Q: What does ML-DFT-r2SCAN give for Pt3Te2 [C2/c, no. 15]?
A: The modulus of elasticity in shear is 41 GPa.